Machine-learning estimates, not calculations

C on O's site next to Na on La's site in hexagonal La2O3 was studied in ML-HSE06 (remark: shallow levels aren't counted), where its ε(+4/+2) referenced to the valence band edge equals 2.86 eV.

An extra Zr atom between lattice sites and a vacancy left by a missing O atom on neighbouring sites in zircon-type ZrSiO4 was studied in ML-estimated HSE06 (remark: shallow levels aren't counted), where its location of ε(+1/0) above the valence band edge equals 4.72 eV.

Within surrogate HSE06, an interstitial K atom paired with N at an interstitial site at nearest-neighbour distance in baddeleyite (ZrO2) (remark: shallow levels aren't counted) is found to have a thermodynamic charge transition level (+3/+2) from the valence band of 1.81 eV.

The 1NN complex of Ca at a site normally held by Al with N at an interstitial site in wurtzite AlN (space group P63mc) was studied in ML-HSE06 (remark: shallow levels aren't counted), where its transition level for +2/+1 relative to the VBM equals 1.05 eV.

Within surrogate HSE06, the La_Hf-Cu_i complex in o-HfO2 (space group Pca21) (remark: shallow levels aren't counted) is found to have a +2/+1 charge-state transition energy above the VBM of 0.77 eV.

A nearest-neighbor pair of tellurium on the oxygen site and substitutional tantalum on the strontium sublattice in tetragonal SrTiO3 was studied in ML-HSE06 (remark: shallow levels aren't counted), where its transition level above valence band (+3/+2) equals 2.85 eV.

The Na interstitial immediately neighbouring the Ca_Ti substitutional defect in anatase (TiO2) was studied in ML-HSE06 (remark: shallow levels aren't counted), where its thermodynamic charge transition level (+1/-1) from the valence band equals 1.17 eV.

The first-neighbour pair formed by interstitial Cr and Se at a site normally held by O in rutile GeO2 (space group P42/mnm) was studied in ML-estimated HSE06 (remark: shallow levels aren't counted), where its transition level above valence band (+2/+1) equals 2.59 eV.

Within ML-predicted HSE06, Zr on Al's site next to interstitial vanadium (V, which isn't a vacancy) in alpha-Al2O3 (space group R-3c) (remark: shallow levels aren't counted) is found to have an ε(0/-1) − E_v of 6.99 eV.

Within ML-estimated HSE06, Si on N's site next to Te on N's site in beta-Si3N4 (space group P63/m) (remark: shallow levels aren't counted) is found to have a E(0/-2) − E_VBM of 4.95 eV.

Within ML-HSE06, the first-neighbour pair formed by one Cl atom in place of a host As atom and a vacant Ga site in zinc-blende GaAs (remark: shallow levels aren't counted) is found to have a transition level for +1/0 relative to the VBM of 0.1 eV.

As on the Ge sublattice adjacent to an interstitial F atom in SiGe, ordered as zinc blende (the real alloy is random) was studied in surrogate HSE06 (remark: shallow levels aren't counted), where its thermodynamic +2/0 level above the valence band equals 0.02 eV.

The first-neighbour pair formed by an interstitial F atom and a single Na atom replacing Cd in zinc-blende CdTe (space group F-43m) was studied in ML-estimated HSE06 (remark: shallow levels aren't counted), where its transition level for -1/-2 relative to the VBM equals 0.6 eV.

Within surrogate HSE06, the Sn_In-Sr_In pair in bixbyite In2O3 (space group Ia-3) (remark: shallow levels aren't counted) is found to have a thermodynamic +1/0 level above the valence band of 0.37 eV.

The Ag-on-Ga substitution immediately neighbouring a single Mo atom replacing Ga in monoclinic Ga2O3 was studied in ML-HSE06 (remark: shallow levels aren't counted), where its 0/-1 level relative to the VBM equals 2.83 eV.

Within estimated HSE06, N at an interstitial site next to one As atom in place of a host Ge atom in germanium (remark: shallow levels aren't counted) is found to have a transition level above valence band (+1/0) of 0.07 eV.

The nearest-neighbour configuration of substitutional I on the O site and Ga on the Sc sublattice in bixbyite Sc2O3 was studied in ML-estimated HSE06 (remark: shallow levels aren't counted), where its position of the -1/-3 level above the VBM equals 5.6 eV.

C on N's site next to interstitial vanadium (V, which isn't a vacancy) in Si2N2O (space group Cmc21) was studied in estimated HSE06 (remark: shallow levels aren't counted), where its transition level above valence band (0/-1) equals 5.45 eV.

Within surrogate HSE06, Be on Hf's site next to Fe on Zr's site in HfZrO4 (space group Pc) (an ordered alloy) (remark: shallow levels aren't counted) is found to have a location of ε(-2/-3) above the valence band edge of 1.79 eV.

Within ML-HSE06, Cu at an interstitial site and the In monovacancy on neighbouring sites in zinc-blende InP (space group F-43m) (remark: shallow levels aren't counted) is found to have a E(-1/-2) − E_VBM of 0.62 eV.

Within surrogate HSE06, interstitial Cl next to interstitial vanadium (V, which isn't a vacancy) in zinc-blende GaP (space group F-43m) (remark: shallow levels aren't counted) is found to have a triple donor level (+3/+2) above Ev of 0.01 eV.

Within surrogate HSE06, a Li atom at an interstitial site beside O in place of one C atom in 4H-SiC (space group P63mc) (remark: shallow levels aren't counted) is found to have an energy of the +3/+1 transition above the valence band top of 1.11 eV.

Substitutional copper on the zinc sublattice paired with copper replacing a zinc atom in wurtzite ZnO was studied in surrogate HSE06 (remark: shallow levels aren't counted), where its transition level above valence band (0/-1) equals 2.5 eV.

Within surrogate HSE06, a nearest-neighbor pair of Se at an O site and substitutional As on the O sublattice in rutile SnO2 (space group P42/mnm) (remark: shallow levels aren't counted) is found to have a (+3/+1) level measured from the valence band maximum of 1.47 eV.

A nearest-neighbor pair of an extra, interstitial N atom and a Be atom occupying a Si site in quartz (SiO2) (space group P3221) was studied in surrogate HSE06 (remark: shallow levels aren't counted), where its -1/-2 ionization level above the VBM equals 5.93 eV.

Within ML-estimated HSE06, the F_O-Cr_i complex in wurtzite BeO (space group P63mc) (remark: shallow levels aren't counted) is found to have a E(+2/+1) − E_VBM of 4.58 eV.

The Ga_B-Mg_B pair in cubic BN was studied in estimated HSE06 (remark: shallow levels aren't counted), where its transition level above valence band (0/-1) equals 1.04 eV.

Substitutional B on the Cu site with Na on the Cu sublattice as its nearest neighbour in Cu2O (space group Pn-3m) was studied in ML-predicted HSE06 (remark: shallow levels aren't counted), where its transition level above valence band (+2/+1) equals 0.7 eV.

Within ML-predicted HSE06, the Ga_Al-V_O complex in rhombohedral LaAlO3 (space group R-3c) (remark: shallow levels aren't counted) is found to have a (+2/0) level measured from the valence band maximum of 3.42 eV.

The Na_i defect directly beside the P-on-C substitution in diamond (C) was studied in surrogate HSE06 (remark: shallow levels aren't counted), where its thermodynamic charge transition level (+2/+1) from the valence band equals 3.24 eV.

An interstitial Mn atom and the Cu_i defect on neighbouring sites in silicon was studied in ML-HSE06 (remark: shallow levels aren't counted), where its +2/+1 level, VBM-referenced equals 0.52 eV.

Within surrogate HSE06, C substituting for Ga next to an extra, interstitial Li atom in wurtzite GaN (remark: shallow levels aren't counted) is found to have a transition level above valence band (+2/+1) of 2.86 eV.